Learned estimates of DFT results:

When trigonal Cu$_2$MgO$_4$ (space group P$\bar{3}$c1) is calculated with ML-r2SCAN, the ΔE$_f$ is -1.2 eV atom⁻¹.
When the (101) surface plane of monoclinic DyTaGa$_6$MoW$_2$ (space group C2) is calculated with ML-r2SCAN, the γ$_{surf}$ is 1.7 J m⁻².
When Ca(SH)2 (space group Pnnm) (at 300 K) is calculated with ML-r2SCAN+rVV10, the isotopically pure lattice thermal conductivity is 2.6 W m⁻¹ K⁻¹.
When tetragonal Mg$_4$Zn$_3$Ni$_2$RuAu (space group P4/mmm) is calculated with ML-r2SCAN, the predicted band-gap energy is 0.0 eV.
We ran ML-r2SCAN+U and HSE06 on Sr2Co(OH)6 (space group P21/c) and found that its ε(0) is 12.
When the (010) surface of H17C14S2NO5 (space group P-1) (from the bulk band edges) is calculated with ML-r2SCAN, the IP is 5.4 eV.
When tetragonal LiLaTa$_2$O$_7$ (space group P4/mmm) is calculated with ML-r2SCAN, the elastic shear modulus is 74 GPa.
When the Nb$_2$PdS$_6$ bilayer is calculated with ML-r2SCAN+rVV10 (remark: this method failed a lab check), the W$_{sep}$ is 0.35 J m⁻².
We ran ML-r2SCAN on ScAs on BeTe(001) and found that its γ$_{int}$ is 0.5 J m⁻².
We ran ML-r2SCAN+rVV10 with HSE06 band edges on a zinc antisite on the calcium site in monoclinic CaZn$_2$Se$_3$ (space group Cc) (at the chemical potential limit most favorable to the defect) (remark: further charges may be stable) and found that its energy of defect formation with the Fermi level at the gap centre is 0.2 eV.
When amorphous Zn42Ge37Co12Ga9 oxide is calculated with ML-r2SCAN+rVV10 (remark: a learned potential made the glass), the E-modulus is 83 GPa.
We ran ML-r2SCAN on amorphous Sn66Zn26Bi8 oxide (remark: a learned potential made the glass) and found that its static dielectric constant ε$_0$ is 16.
When PdGa(110) with a V$_3$B$_4$(001) overlayer is calculated with ML-r2SCAN+rVV10 (remark: this method failed a lab check), the ideal work of separation is 3.7 J m⁻².
We ran ML-HSE06+SOC on MgS$_{0.3125}$Te$_{0.6875}$/In$_{0.875}$Al$_{0.125}$P, pseudomorphic on MgS$_{0.3125}$Te$_{0.6875}$(001) (remark: this method failed a lab check) and found that its conduction band offset E$_c$(In$_{0.875}$Al$_{0.125}$P) − E$_c$(MgS$_{0.3125}$Te$_{0.6875}$) is -1.1 eV.
We ran ML-r2SCAN with HSE06 band edges on the oxygen vacancy in rhombohedral lanthanum aluminate (space group R$\bar{3}$c) (at the chemical potential limit most favorable to the defect) (remark: further charges may be stable) and found that its energy of defect formation with the Fermi level at the gap centre is -1.0 eV.
When the (101) surface plane of orthorhombic GeVS$_3$ (space group Cmcm) (from the bulk band edges) is calculated with ML-r2SCAN+U, the IP is 5.4 eV.
We ran ML-HSE06 on triclinic Ba$_6$Ca$_6$V$_7$GeO$_{32}$ (space group P1) and found that its predicted band-gap energy is 2.3 eV.
When monoclinic Ti$_2$Ni$_4$Cu$_3$ (space group C2/m) is calculated with ML-r2SCAN, the predicted band-gap energy is 0.0 eV.
We ran ML-r2SCAN on PbO-Ta$_2$O$_5$ glass (molar ratio 75.8:24.2) (remark: a learned potential made the glass) and found that its static dielectric constant ε$_0$ is 22.
We ran ML-r2SCAN with HSE06 band edges on oxygen at the nitrogen position in α-Zr$_2$N$_2$S (at the chemical potential limit most favorable to the defect) (remark: further charges may be stable) and found that its energy of defect formation with the Fermi level at the gap centre is -0.9 eV.
When amorphous La0.8Dy0.2O1.5 on 4H-SiC is calculated with ML-r2SCAN with hybrid band edges (remark: a learned potential made the glass; this method failed a lab check; 4f levels left out), the conduction band offset (La$_{0.8}$Dy$_{0.2}$O$_{1.5}$ minus 4H-SiC) is 0.0 eV.
We ran ML-r2SCAN with hybrid band edges on the gallium nitride/amorphous B$_{0.8}$Ba$_{0.2}$O$_{1.4}$ interface (remark: a learned potential made the glass; this method failed a lab check) and found that its conduction band offset (B$_{0.8}$Ba$_{0.2}$O$_{1.4}$ minus GaN) is 3.3 eV.
When Ta vacancy in Ba2YTaO6 (space group Fm-3m) (in the growth that favours it most) is calculated with ML-r2SCAN with HSE06 band edges (remark: further charges may be stable), the energy of defect formation with the Fermi level at the gap centre is 3.8 eV.
We ran ML-r2SCAN on P$_{58}$In$_{20}$Zn$_{12}$Sb$_{10}$ glass (remark: a learned potential made the glass) and found that its static dielectric constant ε$_0$ is 18.